# ML estimates for materials that may not exist

* Li2CO3 (space group P21/m), (10-1) surface, from the bulk band edges: ML-HSE06 ionization potential 7.0 eV
* 48.1B2O3-32.6MgO-19.3ZrO2 glass (mol%): ML-r²SCAN+rVV10 (remark: a learned potential made the glass) ΔE_form -2.8 eV atom⁻¹
* Mg7Rh3 (space group P63mc): ML-r²SCAN electrical resistivity at 300 K 23 μΩ·cm
* Al21Ga15Ge15S49 glass: an ML model of a learned potential density 3.1 g/cm3